Predictions of a model fitted to DFT

[ML-r²SCAN] Hf17SiRu2N5(10-11) (P3m1): adsorption energy of H by r2SCAN = -1.4 eV
[an ML model of the study of adsorption in HSE06 (starting from r2SCAN's structures)] Sr2Y2O5(112) (Cmce): adsorption energy of F by HSE06 = -0.4 eV
[ML-r²SCAN] Y3In (Pm-3m), (111) surface: adsorption energy of H by r2SCAN = -1.2 eV
[an ML model of the study of adsorption in HSE06 (starting from r2SCAN+rVV10's structures)] aluminum nitride(10-10) (P63mc): adsorption energy of CO by HSE06 = -1.0 eV
[ML-RPBE] Y6Sb5Se (C2/m), (10-1) surface: adsorption energy of H by RPBE = 0.6 eV
[an ML model of the study of adsorption in HSE06 (starting from r2SCAN's structures)] MgZnCr2Rh2O8(13-1) (Cc): adsorption energy of OH by HSE06 = -0.6 eV
[ML-RPBE] Cd2SnGeAs2P2(01-1) (P1): adsorption energy of OH by RPBE = -0.1 eV
[an ML model of the study of adsorption in HSE06 (starting from r2SCAN+rVV10's structures)] Cs2MgSi4Te8(101) (I-42m): adsorption energy of H by HSE06 = 0.1 eV
[ML-r²SCAN] Ru21Ir2B6(111) (Fm-3m): adsorption energy of N by r2SCAN = -1.1 eV
[ML-RPBE] La6Pt5Au(100) (C2/m): adsorption energy of CO by RPBE = -0.9 eV
[an ML model of the study of adsorption in HSE06 (starting from r2SCAN+rVV10's structures)] IrZn15Sb16(11-20) (P-31m): adsorption energy of C by HSE06 = 3.5 eV
[ML-r²SCAN] CaScNi4(211) (F-43m): adsorption energy of OH by r2SCAN = -2.2 eV